Machine-learning estimates, not calculations

- ZrN(100)/PtAl(110) stack: estimated r2SCAN+rVV10 work of separation 2.45 J/m²
- LaCuO₂(011̄2)/cubic PbTiO₃(100) stack: estimated r2SCAN+rVV10 work of separation 1.65 J/m²
- SiSe₂(010)/LaAsTe(101) stack: estimated r2SCAN+rVV10 work of separation 0.28 J/m²
- ZrSi₂(001)/ZrB₁₂(100) stack: estimated r2SCAN+rVV10 work of separation 2.64 J/m²
- Na(100)/Li(111) stack: estimated r2SCAN+rVV10 work of separation 0.64 J/m²
- P213 RhSi(100) on P-3m1 MgBr2(0001): estimated r2SCAN+rVV10 (remark: this method failed a lab check: work of separation) work of separation 0.34 J/m²
- AlPO₄(0001)/Se(101̄0) stack: estimated r2SCAN+rVV10 work of separation 0.5 J/m²
- YB₄(110)/Cu₂ZnSiS₄(110) stack: estimated r2SCAN+rVV10 (remark: this method failed a lab check: work of separation) work of separation 1.66 J/m²
- Pd(100)/Bi₂O₂Se(103) stack: estimated r2SCAN+rVV10 (remark: this method failed a lab check: work of separation) work of separation 1.79 J/m²
- Sc(0001) on NaCl(001) (rock salt structure): estimated r2SCAN+rVV10 (remark: this method failed a lab check: a work of adhesion's change between two substrates) work of separation 0.52 J/m²
- Cu₂GeTe₃(121)/Re(0001) stack: estimated r2SCAN+rVV10 work of separation 2.41 J/m²
- KMgF₃(100)/cubic ZnS(100) stack: estimated r2SCAN+rVV10 work of separation 0.69 J/m²
- Nb₃S₄(112̄0)/Ru(101̄0) stack: estimated r2SCAN+rVV10 work of separation 2.51 J/m²
- P-62m Pd2Ge(10-10) on P-62m Pd2Si(10-10): estimated r2SCAN+rVV10 work of separation 4.05 J/m²
- K(100)/Bi₂Te₂Se(0001) stack: estimated r2SCAN+rVV10 (remark: this method failed a lab check: work of separation) work of separation 0.63 J/m²
- CoAl(110)/BaSnO₃(110) stack: estimated r2SCAN+rVV10 (remark: this method failed a lab check: work of separation) work of separation 2.15 J/m²
- Cu₂CdSiTe₄(001)/Ba₂PdF₆(100) stack: estimated r2SCAN+rVV10 work of separation 0.49 J/m²
- PdCoO₂(011̄5)/Ni₂B(211) stack: estimated r2SCAN+rVV10 work of separation 3.07 J/m²
- P63/m Ti3Se4(11-20) on F-43m NiMnSb(111): estimated r2SCAN+rVV10 work of separation 1.38 J/m²
- Ce(111) on HfSiO4(100) (zircon structure): estimated r2SCAN+rVV10 (remark: this method failed a lab check: a work of adhesion's change between two substrates) work of separation 1.54 J/m²
- VNi₃(001)/Lu(0001) stack: estimated r2SCAN+rVV10 work of separation 4.17 J/m²
- P63/mmc Mg(0001) on Pm-3m RuAl(110): estimated r2SCAN+rVV10 work of separation 2.74 J/m²
- film of Sn(100) on CaMoO₄(112): estimated r2SCAN+rVV10 (remark: this method failed a lab check: a work of adhesion's change between two substrates) work of separation 0.4 J/m²
- Ni₂In₃(011̄1)/Ti₂N(110) stack: estimated r2SCAN+rVV10 work of separation 3.11 J/m²